Wherever a method is named below, the value is a machine-learned estimate of what it would give, not a calculation or measurement. Some random noise has been added.

As for the P-on-Si substitution at the Ta/SiGe(110) interface (remark: an idealized interface), the dopant segregation energy (positive if the dopant prefers the semiconductor interior to every interface site) with estimated r2SCAN comes out at -1.4 eV.
For the Hf5Si3/Si(111) heterointerface hosting an interstitial Pt atom (remark: an idealized interface), the segregation energy (dopant energy at the best interface site minus that inside the semiconductor) at the estimated r2SCAN level of theory is -1.7 eV.
The table lists the estimated HSE06 neutral complex binding energy for the N_i defect and Br substituting for Se side by side in bulk 2H-WSe2 as 1.1 eV.
The short answer is that the estimated r2SCAN segregation energy (dopant energy at the best interface site minus that inside the semiconductor) for Hf5Ge3 on SiGe(001) with the Ag interstitial at the interface (remark: an idealized interface) is -2.7 eV.
The estimated HSE06 functional places the interstitial trapping energy for the Mn interstitial attached to a vacancy decorated with four Si on adjacent substitutional sites in Ge (Fd-3m) (remark: all defects neutral) at 4.14 eV.
The estimated r2SCAN+rVV10 work of separation (relaxed separated slabs minus the joined interface, per unit area, with the impurity on its preferred side) for Sn(100) in contact with LaGaO3(120) (orthorhombic perovskite structure) across an interface containing C at a dose of 1.4e15 cm^-2 (remark: this method failed a lab check: a work of adhesion's change between two substrates) is 0.6 J/m².
For Sb substituting for Si placed at the amorphous HfSiO4-on-Si(001) interface (remark: an idealized interface; a learned potential made the glass), we find the estimated r2SCAN bulk-to-interface segregation energy to be -0.37 eV.
Evaluating the binding energy (energy released when two neutral defects form a neutral pair) for Cd at a site normally held by Sn and As occupying one Sn site side by side in litharge-type SnO with estimated HSE06 gives 0.26 eV.
With exchange and correlation described by estimated HSE06, the neutral complex binding energy for the first-neighbour pair formed by substitutional Sn on the Si site and Cr at a site normally held by Si in silicon is about 0.19 eV.
Here the neutral-pair binding energy for Cl substituting for S and O substituting for S side by side in bulk 2H-WS2 is given by estimated HSE06 as 0.4 eV.
Within estimated HSE06, the binding energy for the Ca_Ge substitutional defect adjacent to a single Sc atom replacing Si in SiGe (remark: all defects neutral) comes to about 2.5 eV.
We consider Ni(111) on Pt-ended PtCoO2(0001) (delafossite structure) with Cr at a coverage of 0.56 ML where the two meet (remark: this method has passed no lab check, and failed one on pairs that react), for which the estimated r2SCAN+rVV10 relaxed work of adhesion is about 4.9 J/m2.
Estimated HSE06 pair binding strength (energy by which the neutral pair lies below its separate neutral constituents) for a single Zr atom replacing Sr with Al at an interstitial site as its nearest neighbour in SrTiO3 (I4/mcm): 1.8 eV.
In the case of Mg substituting for Ge and Fe at a site normally held by Si in adjacent positions in the SiGe, ordered as zinc blende (the real alloy is random) lattice, the binding energy (separated minus paired, all defects neutral) from estimated HSE06 is 1.3 eV.
The estimated r2SCAN functional places the work of separation after relaxation for the Sn(100)/fluorite-type CoSi2(110) interface after the addition of N at a coverage of 1.17 ML (remark: not checked against measurements) at about 0.05 J/m².
Within estimated HSE06, the binding energy (neutral pair relative to its separate neutral parts, positive if bound) for GeO2 (P3121) containing a single Co interstitial and the Fe interstitial as nearest neighbours comes to about 1.1 eV.
Based on estimated HSE06, the binding energy (separated minus paired, all defects neutral) for the Nb interstitial and one In atom in place of a host Ge atom side by side in germanium is estimated at 1.4 eV.
